formula, symmetry, theory, SOC-induced conduction-band spin splitting [meV]
Rb3Ca2Ta7Bi4O24, Cc, ML-r²SCAN+SOC, 27.7
Ca2F9Na3Pb, Pc, ML-r²SCAN+SOC, 33.7